These calculated values have been blurred a little, so none is exact.

Approximate HSE predicts the binding energy of the complex (neutral pair from neutral constituents, positive = bound) for the Sc(Mg)–V(O) pair in MgO to be about 0.34 eV.
The approximate HSE data give the binding energy of the complex (neutral pair from neutral constituents, positive = bound) for the V(C)–V(C) pair in 3C-SiC (F-43m, no. 216) as about 1.51 eV.
Property: binding energy of the complex (neutral pair from neutral constituents, positive = bound); system: the As(B)–V(B) pair in c-BAs; approximate HSE value: about 2.28 eV.
Here the binding energy of the complex (neutral pair from neutral constituents, positive = bound) for Si on Al's site next to a vacancy of Al in theta-Al2O3 (C2/m) (remark: the host may rearrange around Si_Al–v_Al(0)) is given by approximate HSE as 5.02 eV.
System: the Sc(Ga)–Li(i) pair in GaN; functional: approximate HSE; binding energy of the complex (neutral pair from neutral constituents, positive = bound): about 0.18 eV.
For the Hf(Ga)–Mg(Ga) pair in β-Ga2O3 (C2/m, no. 12), the approximate HSE binding energy of the complex (neutral pair from neutral constituents, positive = bound) is 4.1 eV.
